Surrogate-model predictions

estimated r²SCAN+rVV10 gives Cmcm Pd3S(001) on P6/mmm NbB2(10-11) a work of separation W_sep of 3 J/m^2.

estimated r²SCAN+rVV10 predicts that WSe₂(0001) (P6₃/mmc) with a WC(10-10) (P-6m2) overlayer (remark: this method failed a lab check: work of separation) has a work of separation W_sep of 0.5 J/m^2.

estimated r²SCAN+rVV10 gives Ir₄Si₅(001) (P2₁/m) with a Mo(110) (Im-3m) overlayer a work of separation W_sep of 4.1 J/m^2.

estimated r²SCAN+rVV10 gives SrCN₂(01-12) (R-3m) with a GaAs(100) (F-43m) overlayer a work of separation W_sep of 0.8 J/m^2.

estimated r²SCAN+rVV10 gives Re(0001) on Mo-ended Mo3Si(110) (A15 structure) (remark: this method has passed no lab check, and failed one on pairs that react) a work of separation W_sep of 5.1 J/m^2.

estimated r²SCAN+rVV10 gives NaAlF₄(010) (Cmcm) with a TaAs(103) (I4₁md) overlayer (remark: this method failed a lab check: work of separation) a work of separation W_sep of 0.2 J/m^2.

estimated r²SCAN+rVV10 predicts that ZnSe(111)B (F-43m) with a Ba₃SnO(111) (Pm-3m) overlayer (remark: this method failed a lab check: work of separation) has a work of separation W_sep of 1.8 J/m^2.

estimated r²SCAN+rVV10 predicts that Fm-3m Co(110) on P63/m Ti3Se4(10-10) has a work of separation W_sep of 2.3 J/m^2.